Task: estimate the ML-r2SCAN result for orthorhombic Ba-Ca-In-Sn compound BaCa2In2Sn2 (No. 51).
Answer: minimum plasma frequency 1.0 eV

Q: What does ML-r2SCAN+rVV10 give for La3Ni2Sn4 (C2/m)?
A: The minimum plasma frequency is 1.8 eV.

Q: What does ML-r2SCAN give for orthorhombic Ca-In-Al compound Ca3InAl (No. 63)?
A: The minimum plasma frequency is 4.0 eV.

Task: estimate the ML-r2SCAN+U result for Sr3AlV2O9 (P-3m1).
Answer: minimum plasma frequency 1.2 eV

Q: What does ML-r2SCAN give for monoclinic Cr-Au compound CrAu5 (No. 12)?
A: The minimum plasma frequency is 4.7 eV.

Task: estimate the ML-r2SCAN result for trigonal Y-Rh-Ir compound Y3Rh2Ir (No. 164).
Answer: minimum plasma frequency 4.0 eV

Q: What does ML-r2SCAN+rVV10 give for Hf7Zr6Ni12N9 (P4/mbm)?
A: The minimum plasma frequency is 1.2 eV.

Task: estimate the ML-r2SCAN result for tetragonal GeMg2Ru2Si (No. 99).
Answer: minimum plasma frequency 1.8 eV

Task: estimate the ML-r2SCAN result for orthorhombic Zr-Ag-W compound Zr2AgW (No. 38).
Answer: minimum plasma frequency 3.4 eV

Q: What does ML-r2SCAN give for orthorhombic Al4Ga2La3S2Sc (No. 36)?
A: The minimum plasma frequency is 1.4 eV.

Task: estimate the ML-r2SCAN result for Sc8Cr5Ag (I-4).
Answer: minimum plasma frequency 1.1 eV

Task: estimate the ML-r2SCAN result for ScHf3Zr3N8 (R-3m).
Answer: minimum plasma frequency 5.2 eV

Task: estimate the ML-r2SCAN result for Y2Al3Zn (Pmm2).
Answer: minimum plasma frequency 4.0 eV

Q: What does ML-r2SCAN give for Al3CuN (Imma)?
A: The minimum plasma frequency is 3.9 eV.

Q: What does ML-r2SCAN give for orthorhombic Hf-Cr-Pd compound HfCrPd2 (No. 38)?
A: The minimum plasma frequency is 2.5 eV.

Task: estimate the ML-r2SCAN result for LuZr12C8O8 (R-3m).
Answer: minimum plasma frequency 0.9 eV

Task: estimate the ML-r2SCAN result for monoclinic rubidium aluminum oxide Rb2Al3O6 (No. 12).
Answer: minimum plasma frequency 0.2 eV

Task: estimate the ML-r2SCAN result for monoclinic Ba3Ge2Mg3Rh3Si (No. 8).
Answer: minimum plasma frequency 1.4 eV

Task: estimate the ML-r2SCAN result for TiV6Sn5 (Cmmm).
Answer: minimum plasma frequency 1.4 eV

Q: What does ML-r2SCAN give for Hf2RuAg (P4/mmm)?
A: The minimum plasma frequency is 4.2 eV.

Q: What does ML-r2SCAN give for ScGaNb (C2/m)?
A: The minimum plasma frequency is 2.3 eV.

Task: estimate the ML-r2SCAN result for SrHf4InAg8 (P3m1).
Answer: minimum plasma frequency 1.7 eV

Q: What does ML-r2SCAN give for orthorhombic Sc-Co-Ga compound ScCoGa2 (No. 63)?
A: The minimum plasma frequency is 3.6 eV.

Q: What does ML-r2SCAN give for tetragonal Hf-Ti-Pd-Zn compound HfTiPdZn (No. 99)?
A: The minimum plasma frequency is 3.1 eV.